Al2PoSe4 in I4/m, #87
functional: ML-r2SCAN + spin-orbit coupling
conduction-band spin splitting: 0 meV

CaLaNaTe3 in Cmcm, #63
functional: ML-r2SCAN + spin-orbit coupling
conduction-band spin splitting: 0 meV

N18H20O in P-1
functional: ML-r2SCAN + spin-orbit coupling
conduction-band spin splitting: 0 meV

C16H24B2Ge2 in P-1
functional: ML-r2SCAN + spin-orbit coupling
conduction-band spin splitting: 0 meV

Cu2TiZnO4 in P-3m1, #164
functional: ML-r2SCAN + spin-orbit coupling
conduction-band spin splitting: 0 meV

AcCoWO6 in P312, #149
functional: ML-r2SCAN + spin-orbit coupling
conduction-band spin splitting: 26 meV

TiGaAg5SnF14 in R3c
functional: ML-r2SCAN + spin-orbit coupling
conduction-band spin splitting: 0 meV

CaZnO2 in I-42d, #122
functional: ML-r2SCAN + spin-orbit coupling
conduction-band spin splitting: 0 meV

Cs2LiGaP2 in P21212
functional: ML-r2SCAN + spin-orbit coupling
conduction-band spin splitting: 0 meV

Ba5Al4Te4S7 in Imm2
functional: ML-r2SCAN + spin-orbit coupling
conduction-band spin splitting: 0 meV

Sm14MoO24 in P1, #1
functional: ML-r2SCAN + spin-orbit coupling
conduction-band spin splitting: 2 meV

CsBe2InF8 in C2/m, #12
functional: ML-r2SCAN + spin-orbit coupling
conduction-band spin splitting: 0 meV

C7H14N4O5S in P1, #1
functional: ML-r2SCAN + spin-orbit coupling
conduction-band spin splitting: 0 meV

Ga3AlN4 in I-42m, #121
functional: ML-r2SCAN + spin-orbit coupling
conduction-band spin splitting: 0 meV

Mo9W3Se8S4O12 in P-1, #2
functional: ML-r2SCAN + spin-orbit coupling
conduction-band spin splitting: 0 meV

Mn3ScO6 in Ia-3
functional: ML-r2SCAN + spin-orbit coupling
conduction-band spin splitting: 0 meV

CaZnSiO4 in P2, #3
functional: ML-r2SCAN + spin-orbit coupling
conduction-band spin splitting: 0 meV

Cs2Ga3(P3O10)(PO4)2 in C2/c, #15
functional: ML-r2SCAN + spin-orbit coupling
conduction-band spin splitting: 0 meV

In2PaBr8 in C2/m
functional: ML-r2SCAN + spin-orbit coupling
conduction-band spin splitting: 0 meV

Ca6Mg2NbCrN8 in Cmce, #64
functional: ML-r2SCAN + spin-orbit coupling
conduction-band spin splitting: 0 meV

FeBi2O4F in P4/mmm, #123
functional: ML-r2SCAN + spin-orbit coupling
conduction-band spin splitting: 0 meV

Ba2PbTe3 in Immm
functional: ML-r2SCAN + spin-orbit coupling
conduction-band spin splitting: 0 meV

C18H19HfO2 in P-1, #2
functional: ML-r2SCAN + spin-orbit coupling
conduction-band spin splitting: 0 meV

MgTi2O5 in C2/c, #15
functional: ML-r2SCAN + spin-orbit coupling
conduction-band spin splitting: 0 meV

Cs2KLuAl2F12 in P4/mbm
functional: ML-r2SCAN + spin-orbit coupling
conduction-band spin splitting: 0 meV

LaBi3Te6 in P2_1/m, #11
functional: ML-r2SCAN + spin-orbit coupling
conduction-band spin splitting: 0 meV

La4Al2O9 in P2_1/c, #14
functional: ML-r2SCAN + spin-orbit coupling
conduction-band spin splitting: 0 meV

BaAgAs in I41md
functional: ML-r2SCAN + spin-orbit coupling
conduction-band spin splitting: 0 meV

Li2SO4 in C2/c, #15
functional: ML-r2SCAN + spin-orbit coupling
conduction-band spin splitting: 0 meV

Rb2AsCl5 in P6_3cm, #185
functional: ML-r2SCAN + spin-orbit coupling
conduction-band spin splitting: 1 meV

C6H14Zr4O4S in C2/c
functional: ML-r2SCAN + spin-orbit coupling
conduction-band spin splitting: 0 meV

Mg2PdF8 in Amm2, #38
functional: ML-r2SCAN + spin-orbit coupling
conduction-band spin splitting: 0 meV